Machine-learning estimates, not calculations

compound  space group  system  theory  remark  result
theta-Al2O3  -  Ta_Al–W_Al center  surrogate HSE06 hybrid DFT  shallow levels aren't counted  (-/2-) charge transition level above the VBM 6.4 eV
GaInO4Zn  P2/m  Mn_Zn–Zn_Ga center, alloy in an ordered configuration  ML-predicted HSE06 hybrid DFT  shallow levels aren't counted  (0/-) charge transition level above the VBM 1.61 eV
m-HfO2  -  Sc_Hf–Cr_i center  surrogate HSE06 hybrid DFT  shallow levels aren't counted  (2-/3-) charge transition level above the VBM 5.68 eV
alpha-quartz O2Si  P3221  Zn_Si–Na_i center  surrogate HSE06 hybrid DFT  shallow levels aren't counted  (0/-) charge transition level above the VBM 1.74 eV
wurtzite GaN  -  O_N–Te_N center  ML-predicted HSE06 hybrid DFT  shallow levels aren't counted  (2+/0) charge transition level above the VBM 3.12 eV
4H-CSi  P63mc  Ga_C–Si_C center  ML-estimated HSE06 hybrid DFT  shallow levels aren't counted  (+/0) charge transition level above the VBM 1.16 eV